compound, method, remark, rigid work of separation [J/m²]
Ta3Ca/a-ZrO2, ML-r2SCAN, a learned potential made the glass, 3.0
Pt3Sb on amorphous ZrO2, ML-r2SCAN, a learned potential made the glass, 0.6
NbNi on amorphous ZrO2, ML-r2SCAN, a learned potential made the glass, 3.1
crystalline HfYN2/a-Al2O3, ML-r2SCAN, a learned potential made the glass, 1.7
"LaRh/a-HfO2, interfacial oxygen 2 nm⁻²", ML-r2SCAN, a learned potential made the glass, 3.2
"Ba3Al/a-HfSiO4, interfacial oxygen 2 nm⁻²", ML-r2SCAN, a learned potential made the glass, 2.4
Ru3Tc on amorphous SiO2, ML-r2SCAN, a learned potential made the glass, 1.0
"crystalline MoAlC2/a-ZrO2, interfacial oxygen 2 nm⁻²", ML-r2SCAN, a learned potential made the glass, 3.5
Au3Bi/a-ZrO2, ML-r2SCAN, a learned potential made the glass, 0.4
crystalline MoNbC2/a-SiO2, ML-r2SCAN, a learned potential made the glass, 0.6
largely disordered Tl3Zn/a-SiO2, ML-r2SCAN, a learned potential made the glass, 0.2
MoSi3/a-Al2O3, ML-r2SCAN, a learned potential made the glass, 1.3
"crystalline Hf3AlC4/a-HfSiO4, interfacial oxygen 2 nm⁻²", ML-r2SCAN, a learned potential made the glass, 2.6
FeY/a-SiO2, ML-r2SCAN, a learned potential made the glass, 2.4
"SrZr/a-ZrO2, interfacial oxygen 7 nm⁻²", ML-r2SCAN, a learned potential made the glass, 3.3
crystalline Ta3NbC4 on amorphous Al2O3 with 2 O/nm² between them, ML-r2SCAN, a learned potential made the glass, 2.9
crystalline Ru3WC4/a-HfO2, ML-r2SCAN, a learned potential made the glass, 1.5
"MnAg/a-ZrO2, interfacial oxygen 2 nm⁻²", ML-r2SCAN, a learned potential made the glass, 1.7
"crystalline Hf3TiN4/a-HfO2, interfacial oxygen 4.5 nm⁻²", ML-r2SCAN, a learned potential made the glass, 5.3
largely disordered ReTl/a-SiO2, ML-r2SCAN, a learned potential made the glass, 0.3
crystalline Ti3ScN4/a-Al2O3, ML-r2SCAN, a learned potential made the glass, 1.2
In3Cu/a-Al2O3, ML-r2SCAN, a learned potential made the glass, 0.4
Ta3Ba on amorphous HfO2 with 7 O/nm² between them, ML-r2SCAN, a learned potential made the glass, 2.5
Ni3Rh on amorphous HfSiO4, ML-r2SCAN, a learned potential made the glass, 1.1